Approximate values from a learned model for known or invented materials (not calculations).

glassy Ta–Si–Zr–O (23 at.% Ta, 4.1 at.% Si, 2.4 at.% Zr and 70.5 at.% O) by ML-r2SCAN with HSE06's shift (remark: a learned potential made the glass; this method failed a lab check) → estimated Tauc gap 4.8 eV
Cs$_{3}$KAg$_{2}$H$_{6}$ in P$\bar{3}$m1, no. 164 by ML-HSE06 → estimated band gap 2.9 eV
Mn$_{4}$IrRu$_{7}$W$_{4}$ in P4mm, no. 99 by ML-r2SCAN → plasma frequency 3.3 eV
dimolybdenum trioxide in C2/c, no. 15 by ML-r2SCAN+U and HSE06 → static dielectric constant 13
CuCd2GaTe4 in I-4, neutral Cu vacancy, Cu-rich by ML-r2SCAN+rVV10 → formation energy 0.2 eV
Ag$_{2}$TeO$_{6}$ in P$\bar{1}$, no. 2 by ML-r2SCAN → bulk modulus 69 GPa
BiOCl monolayer in contact with ZrSiTe by ML-r2SCAN+rVV10 → unrelaxed work of separation 0.2 J/m²
InSe (0001) [P6$_{3}$/mmc]/cubic BP (111)B stack by ML-r2SCAN+rVV10 (remark: this method failed a lab check) → work of separation 0.3 J/m²
Ag2RuWO6 in R3 by ML-r2SCAN → hole mass 2.7 m_e
SnB$_{2}$O$_{4}$ in Pbcn, no. 60 by ML-r2SCAN → formation energy -2.2 eV/atom
(100)-oriented AgCd$_{2}$GaS$_{4}$ surface in I$\bar{4}$2m, no. 121 by ML-r2SCAN+rVV10 → surface energy 0.7 J/m2
Al (001) on a RuO$_{2}$ (100) substrate by ML-r2SCAN+rVV10 (remark: this method failed a lab check) → work of separation 4.3 J/m²
O-terminated diamond (100)/WIr interface by ML-r2SCAN with HSE06 band edges (remark: this method failed a lab check) → electron barrier 3.4 eV
Nb in Im-3m, dilute Fe solute by ML-r2SCAN → heat of solution from its element 0.4 eV
Li$_{6}$AcSb$_{3}$ in R$\bar{3}$m, no. 166 by ML-r2SCAN+rVV10 → formation energy -0.9 eV/atom
beta-triboron silicide, $\mathrm{Al_{i}}$ by an ML model of the study of a defect (r2SCAN, against HSE06's band edges) (remark: further charges may be stable) → defect's formation energy in mid-gap, under the growth that favours it 2.2 eV
ZnGa4Al in C2/c by ML-r2SCAN → shear modulus 13 GPa
interface of GaAsSb (Sb content 50%) with In$_{0.3125}$Al$_{0.6875}$As$_{0.875}$Sb$_{0.125}$, strained to In$_{0.75}$Al$_{0.25}$As (001) by ML-HSE06 + spin-orbit coupling (remark: this method failed a lab check) → electron barrier from the first layer into the second 0.3 eV
RuAl (110) on a B-terminated MoB$_{2}$ (0001) substrate by ML-r2SCAN+rVV10 (remark: this method failed a lab check) → work of separation 4.2 J/m²
(113)-oriented Th$_{6}$Zn$_{3}$GaC$_{2}$ surface in P4/mmm, no. 123 by ML-r2SCAN → surface energy 1.2 J/m2
AlN (000$\bar{1}$)/Pd$_{3}$Sn interface by ML-r2SCAN → interface energy 2.1 J/m²
vanadium metal in Fd$\bar{3}$m, no. 227, dilute-limit Pt incorporation by ML-r2SCAN → heat of solution from its element -2.2 eV
CdAlON in Pca2$_{1}$, no. 29, $\mathrm{N_{O}}$ by ML-r2SCAN with HSE06 band edges (remark: further charges may be stable) → transition level above valence band (0/-1) 1.2 eV
amorphous Sn10S17Se73 by ML-r2SCAN+D3 (remark: a learned potential made the glass) → formation energy 0.0 eV/atom